Crystal & Symmetry & Method & Bulk modulus [GPa] \\
\hline
Bi₄Te₂As₃Se₃N₂ & R3m, No. 160 & ML-r²SCAN+D4 & 32 \\
Sc16Ti7W & Ama2 & ML-r²SCAN+rVV10 & 71 \\
Ca3Cu2Zn & P4/mmm & ML-r2SCAN & 39 \\
BaSrZnWO₆ & F4̄3m, No. 216 & ML-PBEsol & 146 \\